Surrogate-model predictions for materials that may not exist (not simulated directly)

Q: What does ML-r²SCAN+rVV10 give for Ge₃₁In₂₇Te₂₂Se₂₀ glass (remark: a learned potential made the glass)?
A: The formation energy is -0.16 eV/atom.

Task: estimate the ML-r²SCAN+rVV10 result for Fm-3m Li2S(110) on P42/mnm IrO2(100) (remark: this method failed a lab check).
Answer: work of separation 1.84 J/m²

Task: estimate the ML-HSE06 + SOC result for the interface of AlSb with In₀.₇₅Ga₀.₂₅As₀.₈₁₂₅P₀.₁₈₇₅ on a (001) InP substrate (remark: this method failed a lab check).
Answer: electron barrier from the first layer into the second -0.90 eV

Task: estimate the ML-HSE06 + SOC result for the interface of In₀.₁₈₇₅Ga₀.₈₁₂₅As₀.₀₆₂₅Sb₀.₉₃₇₅ with In₀.₃₇₅Al₀.₅Ga₀.₁₂₅As on a (110) InP substrate (remark: this method failed a lab check).
Answer: electron barrier from the first layer into the second -0.13 eV

Task: estimate the ML-r²SCAN+rVV10 with HSE06 band edges result for the Co₂Si(100)/Tl₂BeF₄(001) contact (remark: this method failed a lab check).
Answer: electron barrier 2.10 eV

Q: What does ML-r²SCAN+rVV10 with HSE06 band edges give for hexagonal MoS₂(0001) on an InS(100) substrate?
A: The valence offset (film less substrate) is 1.50 eV.

Task: estimate the ML-r2SCAN meta-GGA result for triclinic La₃₉Zn₂Ni₅Ir₁₇ in P1, triclinic.
Answer: formation energy -0.58 eV per atom

Task: estimate the ML-r2SCAN meta-GGA result for monoclinic Nb₁₂WC₂O₅ in C2/m, monoclinic.
Answer: estimated band gap 0.00 eV